Surrogate-model predictions

According to ML-estimated r2SCAN, K substituting Al and migrating via a Al vacancy carrying total charge -5 in Al2O3 (θ-phase) has a rate-limiting migration barrier of 2.84 eV.
At the estimated r2SCAN level, P atom at an interstitial site, q = +5 in MgO (Fm-3m) (rock-salt) shows a hopping barrier for long-range diffusion of 3.17 eV.
At the surrogate HSE06 level, Pd on interstitial sites in the +4 charge state in HfSiO4 (zircon-type) shows a migration barrier of 1.21 eV.
At the ML-estimated r2SCAN level, Fe(Zr) diffusing via V(Zr) in the -3 charge state in ZrO2 (P21/c) (monoclinic) shows an activation energy for migration of 2.76 eV.
According to estimated r2SCAN, the P_O–V_O complex [+1] in monoclinic HfO2 has a migration barrier of 2.57 eV.
At the ML-r2SCAN level, Cu_i with charge 0 in Y3Al5O12 (Ia-3d) (garnet) shows a migration barrier of 0.3 eV.
According to ML-predicted r2SCAN, Mo in interstitial configuration carrying total charge 0 in zinc-blende AlAs has a migration energy of 1.44 eV.
According to surrogate r2SCAN, H interstitial, q = -1 in InGaZnO4 (P2/m) (ordered crystalline) has a migration enthalpy of 1.01 eV.